# Output of a DFT surrogate for known or invented materials (not first-principles results)

Task: estimate the ML-DFT (r2SCAN) result for Sn4Ni3TiCa2 (I-42m).
Answer: spin polarisation of current 6 %

Q: What does ML-DFT (r2SCAN) give for Ni5NbHf2B2 (P4/mbm)?
A: The spin polarisation of current is 7 %.

Task: estimate the ML-DFT (r2SCAN) result for Co4ScGe2 (P42/mnm).
Answer: spin polarisation of current 57 %

Task: estimate the ML-DFT (r2SCAN) result for RhWV3 (C2/m).
Answer: spin polarisation of current -7 %

Q: What does ML-DFT (r2SCAN) give for CoZrCuSe4 (Imma)?
A: The spin polarisation of current is 68 %.

Q: What does ML-DFT (r2SCAN) give for Ca6Ga27GeRu15Au (I4/mmm)?
A: The spin polarisation of current is 8 %.

Q: What does ML-DFT (r2SCAN) give for Co3Fe7Mg8N10 (P-4m2)?
A: The spin polarisation of current is 18 %.

Task: estimate the ML-DFT (r2SCAN) result for La12V4Ru5Rh9 (Cm).
Answer: spin polarisation of current -3 %

Q: What does ML-DFT (r2SCAN) give for Cu5Pd6Y (Cmmm)?
A: The spin polarisation of current is 10 %.

Task: estimate the ML-DFT (r2SCAN) result for Pt4Ga3Co (I4/mmm).
Answer: spin polarisation of current 34 %

Q: What does ML-DFT (r2SCAN) give for Ge2Ir7Rh2 (C2/m)?
A: The spin polarisation of current is 8 %.

Q: What does ML-DFT (r2SCAN) give for CrNb3Mn2Hf (I4/mmm)?
A: The spin polarisation of current is 0 %.

Q: What does ML-DFT (r2SCAN) give for MoTb2Si2 (C2/m) (remark: 4f moments left out)?
A: The spin polarisation of current is 4 %.

Q: What does ML-DFT (r2SCAN) give for WAgCu11Ga4 (Fm-3m)?
A: The spin polarisation of current is 2 %.

Task: estimate the ML-DFT (r2SCAN) result for Pt4V6AlHf2 (Pmc21).
Answer: spin polarisation of current -4 %

Q: What does ML-DFT (r2SCAN) give for MgFe12Ni5Pd2N3 (Fm-3m)?
A: The spin polarisation of current is 43 %.

Q: What does ML-DFT (r2SCAN) give for MgMn5V4 (P4/mmm)?
A: The spin polarisation of current is 56 %.

Q: What does ML-DFT (r2SCAN) give for PdRu3V4 (Pmmm)?
A: The spin polarisation of current is 12 %.

Task: estimate the ML-DFT (r2SCAN) result for AuRu6Fe5VAl (P2/m).
Answer: spin polarisation of current 20 %

Task: estimate the ML-DFT (r2SCAN) result for Au2Rh2Cu2MnO (Fm-3m).
Answer: spin polarisation of current 13 %

Task: estimate the ML-DFT (r2SCAN) result for Al2GaIr6Pd18 (I4mm).
Answer: spin polarisation of current 6 %

Q: What does ML-DFT (r2SCAN) give for ScTiZnNi5Au4 (Cmcm)?
A: The spin polarisation of current is 11 %.

Task: estimate the ML-DFT (r2SCAN) result for Ir2RhCo3 (P4/mmm).
Answer: spin polarisation of current 0 %

Task: estimate the ML-DFT (r2SCAN) result for OsV2Mo (F-43m).
Answer: spin polarisation of current -12 %

Q: What does ML-DFT (r2SCAN) give for Cr2Ir3C (R-3m)?
A: The spin polarisation of current is 8 %.

Task: estimate the ML-DFT (r2SCAN) result for Sn2CoLa6 (P-62m).
Answer: spin polarisation of current 8 %

Task: estimate the ML-r2SCAN+rVV10 result for MnAsRh4 (P2/m).
Answer: spin polarisation of current 10 %

Q: What does ML-DFT (r2SCAN) give for Fe8V3Ti (P3m1)?
A: The spin polarisation of current is 6 %.

Q: What does ML-DFT (r2SCAN) give for Sc2Mn4Ga3C3 (C2)?
A: The spin polarisation of current is 6 %.

Q: What does ML-DFT (r2SCAN) give for GaCo4Ti (F-43m)?
A: The spin polarisation of current is 11 %.

Task: estimate the ML-DFT (r2SCAN) result for Tb2Cu4Ge7Ir3Pd (P4/mmm) (remark: 4f moments left out).
Answer: spin polarisation of current 10 %

Task: estimate the ML-DFT (r2SCAN) result for GaCo2Mn2Ge (P2/m).
Answer: spin polarisation of current 52 %